Approximate values from a learned model for possibly hypothetical materials (not first-principles results)

Formula; Method; Remark; Electron barrier from the first layer into the second [eV]
interface of AlAs0.25P0.75 with Al0.5Ga0.5As grown on GaAs(110); ML-HSE06 + spin-orbit coupling; this method failed a lab check; 0.5